Machine-learned estimates follow: all values approximate what the named method would give, and none is a calculation or measurement. Some random noise has been added.

For the Sc_Be substitutional defect directly beside interstitial Na in BeO (P63mc) (remark: all defects neutral), ML-predicted HSE06 gives the binding energy as 0.49 eV.
Property: neutral-pair binding energy; system: Hf at an interstitial site paired with substitutional Ag on the La site at nearest-neighbour distance in hexagonal La2O3; ML-predicted HSE06 value: about 6.87 eV.
Modelling the first-neighbour pair formed by substitutional Pd on the Zr site and Zn on the Zr sublattice in ZrSiO4 with ML-predicted HSE06, one finds that the neutral-pair binding energy is about 0.8 eV.
Question: For a defect pair in zinc-blende BAs with Co substituting for B next to a single H atom replacing As, what is the binding energy (neutral pair relative to its separate neutral parts, positive if bound) in ML-predicted HSE06? Answer: about 2.6 eV.
Method: ML-predicted HSE06; property: binding energy (separated minus paired, all defects neutral); structure: a single P atom replacing W and Te occupying one Se site side by side in bulk 2H-WSe2; value: 0.0 eV.
The predicted defect-defect binding energy for one Fe atom in an interstitial position paired with C on the Sc sublattice at nearest-neighbour distance in bixbyite Sc2O3 (remark: all defects neutral), using ML-predicted HSE06, is 2.5 eV.
The ML-predicted HSE06 value of the binding energy for a pair of adjacent defects in monolayer WSe2 comprising an adsorbed Mn atom and one O atom in place of a host Se atom (remark: all defects neutral) is 0.84 eV.
With ML-predicted HSE06, the neutral complex binding energy for the nearest-neighbour configuration of the P-on-In substitution and an extra Au atom between lattice sites in InGaAs2 (P-4m2) is 0.85 eV.
Here the pair dissociation energy (energy needed to split the neutral pair into isolated neutral defects) for a complex of a single Cr atom replacing Si and an interstitial Cl atom at nearest-neighbour separation in 3C-SiC is given by ML-predicted HSE06 as 2.2 eV.
The neutral-state binding energy for an extra Zn atom between lattice sites paired with substitutional Na on the B site at nearest-neighbour distance in zinc-blende BAs, according to ML-predicted HSE06, is 4.43 eV.
For the pairing energy (isolated neutral defects minus neutral pair, positive if bound) of a pair of adjacent defects in fluorite CaF2 comprising substitutional P on the F site and a single P atom replacing F, ML-predicted HSE06 yields 4.07 eV.
